Predictions of a model fitted to DFT for possibly hypothetical materials (not simulated directly):

ML-DFT-r2SCAN run on N8Ta5 (10-13) surface (P63/mmc, no. 194) finished: surface formation energy = 1.4 J/m2
ML-r²SCAN+U+rVV10 run on F4NiSr (001) surface (I4/mcm, no. 140) finished: surface formation energy = 0.7 J/m2
ML-r²SCAN+rVV10 run on B17H14Cl2O4 (P-1) finished: average electron effective mass = 7 m_e
ML-r²SCAN+rVV10 run on 1L SnS/AuAl2 (111) interface finished: work of separation without relaxation = 1.2 J/m2
ML-DFT-r2SCAN run on Fe3Pt (Pm-3n) (remark: without LO-TO splitting) finished: highest optical phonon frequency at Γ = 287 cm^-1
ML-r²SCAN with HSE06 band edges run on Mn3MoO6 (R-3, no. 148), Mo vacancy, Δμ at the growth limit of lowest defect ΔH_f (remark: further charges may be stable) finished: defect formation enthalpy with the Fermi energy at midgap = 2.7 eV
ML-DFT-r2SCAN run on amorphous Ti68Co32 oxide (remark: a learned potential made the glass) finished: static relative permittivity = 26
ML-DFT-PBEsol run on GaHf6Mn3N8Rb (C222, no. 21) finished: E_f = -1.3 eV atom⁻¹
ML-DFT-r2SCAN run on Ag2Al2Dy (I4, no. 79) (remark: 4f levels left out) finished: predicted electronic band gap = 0.0 eV
ML-r²SCAN+D3 run on amorphous Ge27Sb11Te44Se18 (remark: a learned potential made the glass) finished: predicted E_gap (excl. tail states) = 1.1 eV
ML-r²SCANh run on O18SbTi4V3 (P1, no. 1) finished: predicted electronic band gap = 3.2 eV
ML-r²SCAN+rVV10 with HSE06 band edges run on trigonal Ta2C (0001)/tetragonal ZnCN2 (110) (remark: this method failed a lab check) finished: electron injection barrier = 2.4 eV
ML-DFT-r2SCAN run on CoSi4 (111) surface (P4/mmm, no. 123) finished: electron work function = 4.7 eV
ML-HSE06+SOC run on Ga0.125In0.875As/ZnTe0.125Se0.875 heterojunction grown on GaAs(001) (remark: this method failed a lab check) finished: CBO (ZnSe0.875Te0.125 relative to In0.875Ga0.125As) = 0.8 eV
ML-DFT-r2SCAN run on In9SnY2 (110) surface (P4/mmm, no. 123) finished: surface formation energy = 0.6 J/m2
an ML model of a dielectric-dependent hybrid+SOC run on KTaO3/La0.5Y0.5Al0.25Sc0.75O3 on BiScO3(001) (remark: this method failed a lab check) finished: VBO (KTaO3 relative to La0.5Y0.5Al0.25Sc0.75O3) = 0.0 eV
ML-DFT-r2SCAN run on Lu7Pt3 (I-4m2, no. 119) finished: predicted electronic band gap = 0.0 eV
ML-r²SCAN+rVV10 run on amorphous Ta73Al27 oxide (remark: a learned potential made the glass) finished: Young modulus = 95 GPa
an ML model of an optimally tuned hybrid with spin-orbit coupling run on As2Bi4O11 (Cc, no. 9) finished: predicted electronic band gap = 4.0 eV
ML-DFT-r2SCAN run on F6GaLiPb (P-31c, no. 163) finished: hole eff. mass = 1.1 m_e
ML-r²SCAN+rVV10 run on amorphous Ge14Si37Te49 (remark: a learned potential made the glass) finished: ΔE_form = 0.1 eV atom⁻¹
ML-DFT-r2SCAN run on MgNi2O4 (Cmcm), (021) surface finished: E_ads(F) from r2SCAN = 0.2 eV
ML-r²SCAN+rVV10 run on Na2SnTe4Zn (I-4, no. 82) finished: average electron effective mass = 0.5 m_e
ML-r²SCAN with HSE06 band edges run on Nb3Sb2Te5 (I-43m, no. 217), F replacing Te, Δμ at the growth limit of lowest defect ΔH_f (remark: further charges may be stable) finished: defect formation enthalpy with the Fermi energy at midgap = 2.4 eV